LaOBr (001)/Mo (110) interface
functional: ML-r2SCAN+rVV10
remark: this method failed a lab check
work of interfacial separation per unit area: 0.61 J m⁻²

Co(0001) on B-ended TiB2(0001) (aluminium diboride structure)
functional: ML-r2SCAN+rVV10
remark: this method failed a lab check
work of interfacial separation per unit area: 5.01 J m⁻²

Sc(0001) on YB6(111) (calcium hexaboride structure)
functional: ML-r2SCAN+rVV10
remark: this method failed a lab check
work of interfacial separation per unit area: 3.13 J m⁻²

Mo(110) on TeO2(101) (paratellurite structure)
functional: ML-r2SCAN+rVV10
remark: this method failed a lab check
work of interfacial separation per unit area: 2.87 J m⁻²

In(101) on Ti-ended TiB2(0001) (aluminium diboride structure)
functional: ML-r2SCAN+rVV10
remark: this method failed a lab check
work of interfacial separation per unit area: 3.25 J m⁻²

YVO4 (110)/Al (001) interface
functional: ML-r2SCAN+rVV10
remark: this method failed a lab check
work of interfacial separation per unit area: 0.91 J m⁻²

RuSi (110)/Pt (111) interface
functional: ML-r2SCAN+rVV10
remark: this method failed a lab check
work of interfacial separation per unit area: 4.24 J m⁻²

MoSi2 (110)/Rh (111) interface
functional: ML-r2SCAN+rVV10
remark: this method failed a lab check
work of interfacial separation per unit area: 5.12 J m⁻²